Re (0001) on top of LaOBr (001)
functional: ML-r2SCAN+rVV10 with HSE06 band edges
remark: this method failed a lab check
Schottky barrier to the conduction band: 1.31 eV

aluminum fluoride AlF3 (space group #63), Se_F
functional: ML-HSE06
remark: further charges may be stable
(0/+) thermodynamic transition level above the valence band edge: 3.88 eV

strontium hafnium titanium oxide Sr16Hf7TiO32 (space group #123)
functional: ML-PBE0
estimated energy gap: 5.20 eV

Ca2HfVO6 (space group C2/m)
functional: ML-r2SCAN+U
estimated energy gap: 1.06 eV

Ac(PtO3)F (space group #190)
functional: ML-HSE06
estimated energy gap: 3.25 eV

amorphous S94Zr6 oxide
functional: ML-r2SCAN+rVV10
remark: a learned potential made the glass
mass per unit volume: 2.99 g/cc

Ca5Zr4Si10 (space group Cmmm)
functional: ML-r²SCAN
modulus of rigidity: 59 GPa

FrLiPo (space group #129)
functional: ML-r2SCAN+rVV10
hole effective mass mp*: 1.01 m_0

TiB2 (10-12)/NaI (100) stack
functional: ML-r2SCAN+rVV10
remark: this method failed a lab check
work of separation W_sep: 0.86 J m-2

Si2As4Pb9S17 (space group #14)
functional: ML-r2SCAN+rVV10
effective mass of electrons: 0.86 m_0

Y6Zn23 intermetallic (space group #225)
functional: ML-r²SCAN
estimated energy gap: 0.00 eV

Co (0001)/Sr-terminated cubic perovskite-structured SrVO3 (001)
functional: ML-r2SCAN+rVV10
remark: this method failed a lab check
work of separation W_sep: 1.22 J m-2

Os (0001)/fluorite-structured CoSi2 (111)
functional: ML-r2SCAN+rVV10
remark: this method failed a lab check
work of separation W_sep: 4.35 J m-2

lanthanum tantalum oxide LaTaO4 (space group #60), (1 0 0) slab
functional: ML-r²SCAN
specific surface energy: 0.91 J m-2

Sr3Mg15Cr2Ni14Ag6 (space group #111)
functional: ML-r²SCAN
Drude plasma frequency: 2.85 eV

nickel scandium tin oxide Ni2Sc2Sn2O (space group #139)
functional: ML-r²SCAN
heat of formation: -1.13 eV/atom